Estimated by a model fitted to DFT

Fm-3m SrSe(100) on R-3m Bi2Te3(0001) by ML-estimated r2SCAN+rVV10 -> work of separation 0.3 J/m²
Pnnm In4Se3(010) on P4mm PbTiO3(100) by ML-estimated r2SCAN+rVV10 -> work of separation 0.3 J/m²
V(110) (Im3̄m)/MnTe(0001) (P6₃/mmc) interface by ML-estimated r2SCAN+rVV10 (remark: this method failed a lab check: work of separation) -> work of separation 2 J/m²
Ta₂C(0001) (P3̄m1)/Sr₃P₂O₈(0001) (R3̄m) interface by ML-estimated r2SCAN+rVV10 (remark: this method failed a lab check: work of separation) -> work of separation 0.4 J/m²
Nb₅Si₃(110) (I4/mcm)/CoSi(110) (P2₁3) interface by ML-estimated r2SCAN+rVV10 -> work of separation 3.8 J/m²
Ta₂B(001) (I4/mcm)/LaTaO₄(100) (P2₁/c) interface by ML-estimated r2SCAN+rVV10 (remark: this method failed a lab check: work of separation) -> work of separation 1.3 J/m²
TiGe₂(001) (Fddd)/ScRh₃(111) (Pm3̄m) interface by ML-estimated r2SCAN+rVV10 -> work of separation 4.3 J/m²
R-3m RbLuO2(0001) on P-3m1 SrMg2As2(0001) by ML-estimated r2SCAN+rVV10 -> work of separation 0.3 J/m²
Ni₂Ge(100) (Pnma)/ErMg(110) (Pm3̄m) interface by ML-estimated r2SCAN+rVV10 -> work of separation 3.2 J/m²
Ba(110)–FeB-structured TiB(210) interface by ML-estimated r2SCAN+rVV10 (remark: this method has passed no lab check, and failed one on pairs that react) -> work of separation 1.8 J/m²
Pbcm CaNb2O4(010) on Pm-3m BaSnO3(110) by ML-estimated r2SCAN+rVV10 -> work of separation 2 J/m²
Sn(100) on Zr-ended SrZrO3(101) (orthorhombic perovskite structure) by ML-estimated r2SCAN+rVV10 (remark: this method failed a lab check: a work of adhesion's change between two substrates) -> work of separation 0.7 J/m²